Estimates from a network trained on simulations for real and hypothetical materials (not simulated directly):

crystal; method; remark; n-type Schottky barrier height [eV]
TiAl/diamond(001) Schottky contact; ML-r²SCAN with HSE06 band edges; this method failed a lab check; 3.8
Mg2Cu on diamond(001); ML-r²SCAN with HSE06 band edges; this method failed a lab check; 4.5
ZrNi/4H-SiC(0001) Schottky contact; ML-r²SCAN with HSE06 band edges; this method failed a lab check; 1.1
NbNi3 on ZnO(000-1); ML-r²SCAN with HSE06 band edges; this method failed a lab check; 0.2
Sc3CoC4/Ge(110) Schottky contact; ML-r²SCAN with HSE06 band edges; this method failed a lab check; 0.5
La2Sn5/InP(110) Schottky contact; ML-r²SCAN with HSE06 band edges; this method failed a lab check; 0.2
VCoSi/CdS(0001) Schottky contact; ML-r²SCAN with HSE06 band edges; this method failed a lab check; -0.1
ZrZn2/β-Ga2O3(100) Schottky contact; ML-r²SCAN with HSE06 band edges; this method failed a lab check; 0.1